All values below are estimates from a machine-learned model of what the named method would give, not calculations or measurements. Some random noise has been added.

For the dopant segregation energy (positive if the dopant prefers the semiconductor interior to every interface site) for the O_i defect located at the SiGe(110)/V$_{3}$Ge boundary (remark: an idealized interface), the ML-estimated r2SCAN value is about -0.99 eV.
System: scandium at an interstitial site at the interface of NiGe (MnP type) on Ge(001) (remark: an idealized interface); functional: ML-estimated r2SCAN; segregation energy (negative when the best interface site is more stable than a site inside the semiconductor): -2.0 eV.
For sodium at an interstitial site at the interface of Ta$_{3}$Sn on Si(111) (remark: an idealized interface), we find the ML-estimated r2SCAN interfacial segregation energy to be -1.39 eV.
Evaluating the best-site segregation energy for Yb on Si(001) with the palladium interstitial at the interface (remark: an idealized interface) with ML-estimated r2SCAN gives -2.83 eV.
In this work, the interface segregation energy for tellurium on the Si sublattice at the boundary between Si(110) and a film of NiSi$_{2}$ (remark: an idealized interface) at the ML-estimated r2SCAN level is about -1.3 eV.
At the ML-estimated r2SCAN level, the best-site segregation energy for one scandium atom in an interstitial position at the boundary between Si(001) and a film of a-Ta$_{0.7}$La$_{0.3}$O$_{2.2}$ (remark: an idealized interface; a learned potential made the glass) is -4.4 eV.
Evaluating the energy of segregation (dopant at the optimal interface site minus dopant in the semiconductor) for a single scandium interstitial located at the SiGe(110)/ZrGe$_{2}$ boundary (remark: an idealized interface) with ML-estimated r2SCAN gives about -2.7 eV.
System: gallium occupying one Si site at the boundary between Si(001) and a film of TiIr (relaxed from COD 1523519) (remark: an idealized interface); functional: ML-estimated r2SCAN; energy of segregation (dopant at the optimal interface site minus dopant in the semiconductor): -1.6 eV.
Going by ML-estimated r2SCAN, the interfacial segregation energy for the B_Ge substitutional defect at the boundary between Ge(001) and a film of LaSi$_{2}$ (remark: an idealized interface) should be about -0.34 eV.
Using ML-estimated r2SCAN, we find that the interfacial segregation energy for nitrogen on a host lattice site located at the SiGe(110)/TiSi (FeB type) boundary (remark: an idealized interface) is -3.37 eV.
For a system consisting of the arsenic-on-Ge substitution located at the Ge(001)/Ti$_{5}$Si$_{3}$ boundary (remark: an idealized interface), the ML-estimated r2SCAN interfacial segregation energy is -1.55 eV.
Q: What is the ML-estimated r2SCAN bulk-to-interface transfer energy (dopant energy at the best interface site minus that in the semiconductor) for the Zr (hcp)/Si(111) heterointerface hosting interstitial nickel (remark: an idealized interface)? A: about -1.7 eV.
